Estimates, from a fitted model

For each compound: ML-estimated formation enthalpy [eV per atom]; ML-estimated Debye temperature [kelvins]; ML-estimated thermal conductivity [W/(m K)]; ML-estimated shear modulus [GPa]; ML-estimated modulus of compression [GPa]
Cu4N6O19 = -0.37, 260, 2.59, 11, 16.0
Be3P2 = -0.49, 750, 19.6, 75, 98
Ce0.05La3.95Sb3 = -1.24, 200, 1.21, 30, 64
Ag₁₂Sb₄S₁₃ = -0.21, 130, 0.322, 6.6, 27.3
TaGe₄ (space group C2/c, No. 15) = -0.16, 380, 17.8, 90, 127
VAg4 = 0.12, 230, 21.3, 37, 102
CuWF₆ = -2.33, 220, 1.54, 14, 23.0
Cs₃AsS₃ = -1.16, 140, 0.57, 6.8, 14.9
HfPSe = -1.26, 330, 3.94, 65, 108
B4.222C0.98N0.02 (space group R-3m) = -0.14, 1500, 97, 190, 238
HfAl₀.₇₆Zn₂.₂₄ = -0.38, 340, 34.1, 66, 108
Ca5As3 = -1.24, 310, 2.14, 30, 47.9
YbSn2 (space group Cmcm) = -0.61, 210, 19.1, 30, 54
Mn3Al2(PbO4)3 = -2.07, 370, 2.08, 54, 102
EuH₁₂O₆F₃ (space group P2/c, No. 13) = -1.59, 350, 2.25, 15, 29.7
TmY₇O₁₂ = -3.94, 470, 7.2, 67, 148